# Predictions of a model fitted to DFT (not first-principles results)

formula  space group  method  remark  result
a-HfO<sub>2</sub> with a Zr<sub>3</sub>Mo overlayer, with 4.5 interfacial O atoms per nm²  -  ML-DFT-r2SCAN  a learned potential made the glass  unrelaxed W<sub>sep</sub> 3.5 J/m2
BiSc<sub>0.75</sub>Al<sub>0.25</sub>O<sub>3</sub>/CaSnO<sub>3</sub> heterostructure, (001) orientation, at the in-plane lattice constant of CaZr<sub>0.75</sub>Hf<sub>0.25</sub>O<sub>3</sub>  -  an ML model of a dielectric-dependent hybrid + spin-orbit coupling  this method failed a lab check  valence band discontinuity ΔE<sub>v</sub> (positive if higher in BiAl<sub>0.25</sub>Sc<sub>0.75</sub>O<sub>3</sub>) 1.6 eV
crystalline Ta3ZrC4 on amorphous ZrO2  -  ML-DFT-r2SCAN  a learned potential made the glass; this method failed a lab check  effective gate work function φ<sub>m</sub>,eff 3.9 eV
Mg<sub>2</sub>Zr<sub>6</sub>Zn<sub>9</sub>Cu  P2, #3  ML-DFT-r2SCAN  -  modulus of rigidity 50 GPa